Estimates, from a fitted model

Columns: ML-estimated melting point T_m [K]; ML-estimated enthalpy of formation ΔH_f [eV/atom]
K4Li3Y3Mn2S10 = 1377 -1.78
HfTl = 1732 -0.14
Gd26Ni8In9 = 1196 -0.48
PrZn0.76Hg0.04Sb2 [P4/nmm] = 1403 -0.82
Li2Cu = 594 -0.01
Mn2WC2 [Cmcm, #63] = 1952 -0.09
Cs2HgTe4Sn [I-42m, #121] = 900 -0.67
CsYF4 = 1190 -3.98
SmGaF6 = 1172 -3.66
ZrGa5Co = 1250 -0.46
LaMn2 = 1204 -0.03
LuSc2GaF12 = 1399 -3.94
Si3I2Br12Cl6 = 332 -0.68
PrTlTe2Br8 = 689 -1.04
LiCdCl3 [Pnma] = 690 -1.64
Ti3S4 [I-43d, #220] = 1784 -1.57
Zn3Bi2S2 [I213, #199] = 1023 -0.46
YbAlGa4 = 957 -0.37
K2TlCl5 = 659 -1.56
Pr3As2 = 2011 -1.37
In2Ni = 1048 -0.20
Cs2SnBr0.36Cl5.64 [Fm-3m, #225] = 789 -1.79
Y2Si2Te7 = 1210 -0.81
V5Ga3 = 1597 -0.26